orthorhombic K₃RbPt₂Se₆ (space group C222₁) | ML-r²SCAN+rVV10 shifted to the HSE06 gap | photon energy at which the direct absorption coefficient reaches 1 μm⁻¹ 1.76 eV
monoclinic Rb₂MgZrSe₄ (space group P2/m) | ML-r²SCAN+rVV10 shifted to the HSE06 gap | photon energy at which the direct absorption coefficient reaches 1 μm⁻¹ 1.61 eV
RbAsS3 (space group P21) | ML-r²SCAN+rVV10 shifted to the HSE06 gap | photon energy at which the direct absorption coefficient reaches 1 μm⁻¹ 2.77 eV
HoAgSe2 (space group P43212) | ML-r²SCAN shifted to the HSE06 gap | photon energy at which the direct absorption coefficient reaches 1 μm⁻¹ 2.65 eV
monoclinic Sr₂Hf₃O₈ (space group C2/m) | ML-r²SCAN+U shifted to the HSE06 gap | photon energy at which the direct absorption coefficient reaches 1 μm⁻¹ 6.24 eV
Cs2Cu3TiF12 (space group P21/c) | ML-r²SCAN shifted to the HSE06 gap | photon energy at which the direct absorption coefficient reaches 1 μm⁻¹ 4.76 eV
BaAgRhF6 (space group P42nm) | ML-r²SCAN shifted to the HSE06 gap | photon energy at which the direct absorption coefficient reaches 1 μm⁻¹ 4.07 eV
Rb5CuP2 (space group P63/mmc) | ML-r²SCAN+rVV10 shifted to the HSE06 gap | photon energy at which the direct absorption coefficient reaches 1 μm⁻¹ 1.66 eV
C16H17AlBrBPt (space group P-1) | ML-r²SCAN+rVV10 shifted to the HSE06 gap | photon energy at which the direct absorption coefficient reaches 1 μm⁻¹ 3.41 eV
triclinic C₂₁H₃₆O₈ (space group P1) | ML-r²SCAN+rVV10 shifted to the HSE06 gap | photon energy at which the direct absorption coefficient reaches 1 μm⁻¹ 6.58 eV
monoclinic KNa₃SiSbAs₂S₉ (space group Cm) | ML-r²SCAN shifted to the HSE06 gap | photon energy at which the direct absorption coefficient reaches 1 μm⁻¹ 2.47 eV
monoclinic Ag₃TaTe₄ (space group C2/m) | ML-r²SCAN+rVV10 shifted to the HSE06 gap | photon energy at which the direct absorption coefficient reaches 1 μm⁻¹ 1.67 eV